Approximate values: calculated results with some random noise added.

For a substitutional In impurity (Ge or Si site) at the Ge-on-Si(001) interface (0.84 x 10^14 cm^-2), the impurity energy at the interface relative to the Si interior expected from approximate r2SCAN is about -0.4 eV.
The approximate r2SCAN number for the energy barrier for migration within the (0 0 1) plane of Au_i migration in hexagonal boron nitride (q = -1) is 0.19 eV.
The approximate HSE06 number for the (0/-) thermodynamic transition level below the conduction band edge of Li on Ga's site next to Mn on Ga's site in wurtzite GaN (P63mc) is about 1.7 eV.
Within approximate r²SCAN (VASP, unrelaxed), the segregation energy with respect to a bulk site for Al_Si at the a-Ti0.50Si0.50/Si contact (plane 2, site 1, 4 Si neighbours, sample 6) comes to about -0.92 eV.
The value we adopt for the approximate r²SCAN+rVV10 work of separation of a film of Sb(0001) (R-3m) on NbB(001) (Cmcm) is about 1.8 J/m^2.
This section concerns TiPt8 on β-Ga2O3(100) (remark: this method failed its lab check), whose p-type SBH in approximate r²SCAN with HSE06 band edges is about 3.9 eV.
When PbI2/Sb2Te3 bilayer (remark: this method failed a lab check: barrier for holes) is treated with approximate r²SCAN+rVV10 with HSE06 band edges, the valence band offset E_v(Sb2Te3) − E_v(PbI2) is 1.8 eV.
Approximate r2SCAN predicts the ΔE_seg (Si0.75Ge0.25 bulk → interface) for the Cu interstitial at the interface between the Si layer and the underlying Si0.75Ge0.25(001) (0.83 x 10^14 cm^-2) (remark: the alloy is an ordered stand-in) to be -0.1 eV.
As for N at the O position adjacent to W at the Hf position in ordered Hf0.5Zr0.5O2 (Pc, atomically ordered alloy) (remark: a level of N_O–W_Hf may be missing), the lowest energy found relative to the nearest-neighbour configuration for defects 3.55 Å apart in charge state +1 with approximate r2SCAN comes out at about 1.5 eV.
Here the (+/0) thermodynamic transition level above the valence band edge for Si on Al's site next to a vacancy of Al in α-Al2O3 (R-3c) (remark: Si_Al–v_Al can rearrange into a lower defect) is given by approximate r2SCAN as 0.31 eV.
Approximate HSE06 predicts the (2+/0) thermodynamic transition level below the conduction band edge for a Si-on-N antisite defect adjacent to a Si-on-N antisite defect in beta-silicon nitride (P63/m) to be about 3.8 eV.
If you need the segregation energy with respect to a bulk site for In for Si in plane 3 (site 2, with 4 Si as neighbours) at a contact of amorphous Ni0.50Si0.50 on Si, sample 4, approximate r²SCAN (VASP, relaxed, spin orbit: False) gives about -0.54 eV.
We consider H_i at the Si0.75Ge0.25/Si(001) heterointerface (1.69 x 10^14 cm^-2) (remark: the alloy is an ordered stand-in), for which the approximate HSE06 impurity energy at the interface relative to the Si interior is about -0.01 eV.
In the approximate r2SCAN description of crystalline Re on amorphous Al2O3 with 7 O/nm² between them (remark: a learned potential made the glass), the rigid work of separation is about 1.4 J/m^2.
The predicted ΔE_seg (In0.5Ga0.5As bulk → interface) for interstitial H at the In0.5Al0.5As/In0.5Ga0.5As(001) interface (1.44 x 10^14 cm^-2), using approximate r2SCAN, is 0.06 eV.
Question: For Ca at the Al position adjacent to Mg at the Al position in aluminum nitride, what is the (0/-) thermodynamic transition level above the valence band edge in approximate PBE0? Answer: about 1.0 eV.
Turning to Ti at the W position in 2H-tungsten disulfide (P63/mmc), the approximate HSE06 (0/-) thermodynamic transition level below the conduction band edge amounts to about 1.77 eV.
